Values estimated by a neural network.

CaLa$_2$O$_4$ (space group Pnma, No. 62) was studied in ML-r2SCAN, where its mean LO phonon frequency ω$_{LO}$ equals 58.0 meV.

Within ML-r2SCAN, Ba$_2$InGaO$_5$ (space group Pcca, No. 54) is found to have a mean LO phonon frequency ω$_{LO}$ of 49.3 meV.

Within ML-r2SCAN+rVV10 and r2SCAN, Mg$_2$Sn$_2$PtP$_3$ (space group C2, No. 5) is found to have a mean LO phonon frequency ω$_{LO}$ of 32.8 meV.

ordered Al$_{1.5}$Ga$_{0.5}$SiO$_5$ (space group C2, No. 5) was studied in ML-r2SCAN, where its mean LO phonon frequency ω$_{LO}$ equals 87.7 meV.

BaAg$_2$SiSeO$_3$ (space group I4mm, No. 107) was studied in ML-r2SCAN+rVV10 and r2SCAN, where its mean LO phonon frequency ω$_{LO}$ equals 30.5 meV.

Within ML-r2SCAN, BeSiO$_3$ (space group C2/m, No. 12) is found to have a mean LO phonon frequency ω$_{LO}$ of 119.9 meV.

Ga7TlP8 (space group F-43m) was studied in ML-r2SCAN, where its mean LO phonon frequency ω$_{LO}$ equals 42.3 meV.

AlSbO$_3$(SeO$_3$) (space group P3, No. 143) was studied in ML-r2SCAN, where its mean LO phonon frequency ω$_{LO}$ equals 69.6 meV.